Compound & Theory & Remark & Φ$_{Bn}$ [eV] \\
\hline
Pd$_{2}$As/c-BN(110) stack & ML-r2SCAN with HSE06 band edges & this method failed a lab check & 2.8 \\
NiSb on diamond(110) & ML-r2SCAN with HSE06 band edges & this method failed a lab check & 4.2 \\
ReO$_{3}$/SiGe(110) stack & ML-r2SCAN with HSE06 band edges & this method failed a lab check & 0.7 \\
ZrCr$_{2}$/β-Ga$_{2}$O$_{3}$(100) stack & ML-r2SCAN with HSE06 band edges & this method failed a lab check & 0.2 \\
RuO$_{2}$/ZnO(10$\bar{1}$0) stack & ML-r2SCAN with HSE06 band edges & this method failed a lab check & 0.9 \\
YIr on 6H-SiC(000-1) & ML-r2SCAN with HSE06 band edges & this method failed a lab check & 1.6 \\
ZrOs/Ge(111) stack & ML-r2SCAN with HSE06 band edges & this method failed a lab check & 0.4 \\
TiCu on AlGaN2(10-10) & ML-r2SCAN with HSE06 band edges & this method failed a lab check & 1.3 \\
Nb3Pb on GaSb(001) & ML-r2SCAN with HSE06 band edges & this method failed a lab check & 0.4 \\
Nb/diamond(111) stack & ML-r2SCAN with HSE06 band edges & this method failed a lab check & 4.2 \\
Sc$_{2}$Pt/AlN(000$\bar{1}$) stack & ML-r2SCAN with HSE06 band edges & this method failed a lab check & 1.8 \\
Nb$_{2}$Se/AlN(000$\bar{1}$) stack & ML-r2SCAN with HSE06 band edges & this method failed a lab check & 2.8 \\
LaIr$_{2}$/β-Ga$_{2}$O$_{3}$(001) stack & ML-r2SCAN with HSE06 band edges & this method failed a lab check & 0.2 \\
Zr/diamond(111) stack & ML-r2SCAN with HSE06 band edges & this method failed a lab check & 4.1 \\
YSn3 on ZnSe(001) & ML-r2SCAN with HSE06 band edges & this method failed a lab check & 0.6 \\
RuO$_{2}$/4H-SiC(0001) stack & ML-r2SCAN with HSE06 band edges & this method failed a lab check & 1.8 \\